Estimates for ideal, clean interfaces

compound	theory	work of separation W_sep [J/m²]
P-31m PbSb2O6 (10-12)/P4/nmm CaHCl (001)	estimated r2SCAN+rVV10	0.65